Output of a DFT surrogate for possibly hypothetical materials

Within ML-r²SCAN, YSi on amorphous SiO2 (remark: a learned potential made the glass; this method failed a lab check) is found to have a WF_eff of 3.35 eV.
the PtSn/a-HfSiO4 interface was studied in ML-r²SCAN (remark: a learned potential made the glass; this method failed a lab check), where its WF_eff equals 4.62 eV.
Zr3In on amorphous HfO2 was studied in ML-r²SCAN (remark: a learned potential made the glass; this method failed a lab check), where its WF_eff equals 3.52 eV.
crystalline Re3Ta on amorphous HfSiO4 was studied in ML-r²SCAN (remark: a learned potential made the glass; this method failed a lab check), where its WF_eff equals 4.50 eV.
Within ML-r²SCAN, the Cd3Ta/a-ZrO2 interface (remark: a learned potential made the glass; this method failed a lab check) is found to have a WF_eff of 3.86 eV.
Within ML-r²SCAN, the largely disordered Tl3Ni/a-HfO2 interface (remark: a learned potential made the glass; this method failed a lab check) is found to have a WF_eff of 3.91 eV.
the crystalline ZrTaN2/a-HfO2 interface was studied in ML-r²SCAN (remark: a learned potential made the glass; this method failed a lab check), where its WF_eff equals 4.28 eV.
Within ML-r²SCAN, the crystalline Pd3Hf/a-HfSiO4 interface, interfacial oxygen 4.5 nm⁻² (remark: a learned potential made the glass; this method failed a lab check) is found to have a WF_eff of 4.95 eV.
Within ML-r²SCAN, the crystalline Ag3Ni/a-Al2O3 interface (remark: a learned potential made the glass; this method failed a lab check) is found to have a WF_eff of 4.48 eV.
Within ML-r²SCAN, Ru3Ta on amorphous HfO2 with 2 O/nm² between them (remark: a learned potential made the glass; this method failed a lab check) is found to have a WF_eff of 4.33 eV.
the SbTa/a-Al2O3 interface, interfacial oxygen 4.5 nm⁻² was studied in ML-r²SCAN (remark: a learned potential made the glass; this method failed a lab check), where its WF_eff equals 4.89 eV.
the Al3Cd/a-Al2O3 interface, interfacial oxygen 2 nm⁻² was studied in ML-r²SCAN (remark: a learned potential made the glass; this method failed a lab check), where its WF_eff equals 3.57 eV.
Within ML-r²SCAN, the Ca3Sc/a-Al2O3 interface (remark: a learned potential made the glass; this method failed a lab check) is found to have a WF_eff of 3.27 eV.
crystalline Sb3Ti on amorphous HfO2 with 2 O/nm² between them was studied in ML-r²SCAN (remark: a learned potential made the glass; this method failed a lab check), where its WF_eff equals 4.40 eV.
Within ML-r²SCAN, the crystalline PdRe/a-Al2O3 interface (remark: a learned potential made the glass; this method failed a lab check) is found to have a WF_eff of 4.81 eV.
Mg3Hf on amorphous HfO2 with 2 O/nm² between them was studied in ML-r²SCAN (remark: a learned potential made the glass; this method failed a lab check), where its WF_eff equals 3.36 eV.
Within ML-r²SCAN, AuHf on amorphous HfO2 with 2 O/nm² between them (remark: a learned potential made the glass; this method failed a lab check) is found to have a WF_eff of 3.64 eV.
crystalline Au3TlN4 on amorphous HfO2 was studied in ML-r²SCAN (remark: a learned potential made the glass; this method failed a lab check), where its WF_eff equals 4.43 eV.
the Y3Nb/a-HfO2 interface, interfacial oxygen 2 nm⁻² was studied in ML-r²SCAN (remark: a learned potential made the glass; this method failed a lab check), where its WF_eff equals 3.32 eV.
the Al3Au/a-HfO2 interface was studied in ML-r²SCAN (remark: a learned potential made the glass; this method failed a lab check), where its WF_eff equals 3.43 eV.
the crystalline RuW/a-Al2O3 interface was studied in ML-r²SCAN (remark: a learned potential made the glass; this method failed a lab check), where its WF_eff equals 4.51 eV.
Within ML-r²SCAN, the Y3Ir/a-ZrO2 interface (remark: a learned potential made the glass; this method failed a lab check) is found to have a WF_eff of 3.56 eV.
Within ML-r²SCAN, Bi3Ir on amorphous Al2O3 (remark: a learned potential made the glass; this method failed a lab check) is found to have a WF_eff of 4.22 eV.
the Pb3V/a-HfO2 interface was studied in ML-r²SCAN (remark: a learned potential made the glass; this method failed a lab check), where its WF_eff equals 4.06 eV.